Within ML-PBEsol + spin-orbit coupling, orthorhombic AuTh (Cmcm, orthorhombic) is found to have a room-temperature resistivity of 36.1 uOhm cm.
Within ML-r2SCAN meta-GGA, trigonal CHf6 (P-31m, trigonal) is found to have a room-temperature resistivity of 84 uOhm cm.